Formula & Symmetry & Method & Plasma energy ħω_p [eV] \\
\hline
La$_5$Be$_3$AlNi$_5$ & Pbcn & ML-r2SCAN meta-GGA & 2.53 \\